{"compound": "SnO2(101)/Re(0001) interface", "method": "ML-r2SCAN+rVV10 with HSE06 band edges", "electron barrier [eV]": -0.03}
{"compound": "amorphous Al52Si48 oxynitride with 32% N", "method": "ML-r2SCAN", "remark": "a learned potential made the glass", "static dielectric constant": 7.7}
{"compound": "Ge–a-Sn0.9Sc0.1O1.95 interface", "method": "ML-r2SCAN with hybrid band edges", "remark": "a learned potential made the glass; this method failed a lab check", "electron barrier [eV]": -0.50}
{"compound": "InAl2Te3", "space_group": "C2/m", "system": "neutral Te vacancy, Te-rich", "method": "ML-r2SCAN+rVV10", "formation energy [eV]": 2.39}
{"compound": "monoclinic Au3GeTh2Y2", "space_group": "Pm", "method": "ML-r2SCAN, quasi-harmonic to first order", "mean linear thermal expansion at 300 K by r2SCAN [10⁻⁶/K]": 10.7}
{"compound": "tetragonal Ge2LaMgRu2 (111)", "space_group": "P4mm", "method": "ML-RPBE", "adsorption energy of CH3 by RPBE [eV]": 0.48}
{"compound": "Ag(Zn) alloy at 400 K", "method": "ML-r2SCAN", "free energy of segregation to grain boundaries [eV]": -0.13}
{"compound": "monolayer HfSe2 on Mg(10-10)", "method": "ML-r2SCAN+rVV10 with HSE06 band edges", "remark": "this method failed a lab check", "electron barrier [eV]": 0.16}
{"compound": "amorphous Ge–P–Te–Se (33 at.% Ge, 20 at.% P, 23 at.% Te and 24 at.% Se)", "method": "ML-r2SCAN+rVV10", "remark": "a learned potential made the glass", "density [g/cm³]": 4.62}
{"compound": "rhombohedral Mg8Mn3O11", "space_group": "R-3m", "system": "neutral vacant O site, O-rich", "method": "ML-r2SCAN+U", "formation energy [eV]": 6.44}
{"compound": "CaGaH5", "space_group": "Pnma", "method": "ML-r2SCAN", "hole mass [m_e]": 1.00}
{"compound": "orthorhombic BaCu2GeSe4", "space_group": "Ama2", "method": "ML-PBEsol", "bulk modulus [GPa]": 47.6}
{"compound": "monolayer BiOCl on Ir(110)", "method": "ML-r2SCAN+rVV10", "unrelaxed work of separation [J/m²]": 0.78}
{"compound": "amorphous silicon-boron-carbon-nitrogen (74 at.% Si, 7 at.% B, 10 at.% C and 9 at.% N, 2.811 g/cc)", "method": "ML-r2SCAN+rVV10", "remark": "a learned potential made the glass", "formation energy [eV/atom]": 0.12}
{"compound": "Au2O3(010)/tetragonal HfO2(100)", "method": "ML-r2SCAN+rVV10 with HSE06 band edges", "valence offset (film less substrate) [eV]": 0.75}
{"compound": "tetragonal GeSnZr", "space_group": "P4/mmm", "method": "ML-r2SCAN", "formation energy [eV/atom]": -0.40}
{"compound": "LiO", "space_group": "I41/a", "method": "ML-r2SCAN", "bulk modulus [GPa]": 71}
{"compound": "film of rhombohedral BaTiO3(11-20) on Cu2SnS3(010)", "method": "ML-r2SCAN+rVV10", "remark": "this method failed a lab check", "work of separation [J/m²]": 1.15}
{"compound": "amorphous Zr–W–Ni–Si (67 at.% Zr, 14 at.% W, 10 at.% Ni and 9 at.% Si)", "method": "ML-r2SCAN", "remark": "a learned potential made the glass; the modulus is about 15% above a fully relaxed glass's", "Young's modulus [GPa]": 91}
{"compound": "trigonal Al4Fe2O9", "space_group": "P-3c1", "method": "ML-HSE06", "shear modulus [GPa]": 133}
{"compound": "monoclinic HC6NCl4", "space_group": "P21/c", "method": "ML-r2SCAN+rVV10", "hole mass [m_e]": 4.0}
{"compound": "Bi4S5", "space_group": "I4/m", "method": "ML-r2SCAN+rVV10", "bulk modulus [GPa]": 54}
{"compound": "trigonal Al2Ca3Ga2In4", "space_group": "P3m1", "method": "ML-r2SCAN", "plasma frequency [eV]": 2.95}
{"compound": "amorphous Sn46In32Ga22 oxide", "method": "ML-r2SCAN", "remark": "a learned potential made the glass", "static dielectric constant": 14.6}